Learned estimates of DFT results for materials that may not exist.

[ML-r2SCAN+rVV10] Cu(001) on Ti2N(111) (anti-rutile structure) (remark: this method failed a lab check): work of interfacial separation per unit area = 2.9 J m-2
[ML-DFT-r2SCAN] monoclinic PdCoMg14Y (Pm): enthalpy of formation = -0.1 eV atom⁻¹
[ML-DFT-r2SCAN] amorphous SiO2–HfO2 dielectric stack incorporating a layer of Zr–P–O with cation fractions of 75% Zr and 25% P (remark: a learned potential made the glass; this method failed a lab check; the HfO2 is largely crystalline): ΔVt = -0.18 V
[ML-r2SCAN+rVV10] amorphous Ti38Fe37B25 oxide (remark: a learned potential made the glass): Young's modulus (Y) = 92 GPa